# A fitted model's guesses for materials that may not exist (not first-principles results)

[ML-r2SCAN+rVV10] Ta17Se4S3 in P6/mmm: predicted band gap = 0.00 eV
[ML-r2SCAN meta-GGA] CaLu2B6 in Immm: bulk modulus = 143 GPa